Properties predicted by machine learning for known or invented materials (not first-principles results):

Q: What does ML-r2SCAN+rVV10 give for C32H24N2O8Rh2 (C2/m)?
A: The effective mass (holes) is 7.4 m0.

Task: estimate the ML-r2SCAN+rVV10 result for AgInP2Se6 (P-31c).
Answer: effective mass (holes) 1.47 m0

Task: estimate the ML-r2SCAN+rVV10 result for Ge2Se3S (C2).
Answer: effective mass (holes) 0.93 m0

Task: estimate the ML-r2SCAN+U result for Nd2Y4TaV3Mo2O18 (P-1).
Answer: effective mass (holes) 7.6 m0

Q: What does ML-r2SCAN+rVV10 give for Ag2SiTe2Se (Cmc21)?
A: The effective mass (holes) is 0.77 m0.

Task: estimate the ML model of a calculation of effective masses (r2SCAN on HSE06's structure, without spin-orbit coupling) result for Bi6Zn4O13 (I-43m).
Answer: ⟨m_h*⟩ 5.5 m0

Q: What does ML-r²SCAN give for GaBi3O6 (Cmc21)?
A: The effective mass (holes) is 2.70 m0.

Q: What does ML-r2SCAN+rVV10 give for Ba(NO3)2·2H2O (P21/c)?
A: The effective mass (holes) is 20.4 m0.